These calculated values have been blurred a little, so none is exact

rutile GeO2 in P4_2/mnm, vacancy-mediated Hf diffusion on the Ge sublattice, net charge -4
functional: approximate HSE06 hybrid DFT
migration energy barrier along the [1 1 0] direction: 3.29 eV

monoclinic HfO2 in P2_1/c, vacancy-mediated Ta diffusion on the Hf sublattice, triply negative
functional: approximate HSE06 hybrid DFT
migration energy barrier along the [0 0 1] direction: 3.38 eV

BN in P63/mmc, Co migration by the interstitial mechanism, hexagonal, charge 0, unpaired electrons: 1
functional: approximate r2SCAN meta-GGA
migration energy in the (0 0 1) plane: 0.19 eV

diamond-cubic Ge in Fd-3m, diffusion of interstitial vanadium, doubly positive, unpaired electrons: 3
functional: approximate r2SCAN meta-GGA
3D migration barrier: 1.31 eV

β-Ga2O3 in C2/m, diffusion of interstitial Be, doubly positive
functional: approximate HSE06 hybrid DFT
migration energy barrier along the [0 1 0] direction: 0.67 eV

4H-SiC in P6_3mc, diffusion of interstitial Ag, singly positive
functional: approximate r2SCAN meta-GGA
migration energy in the (0 0 1) plane: 0.03 eV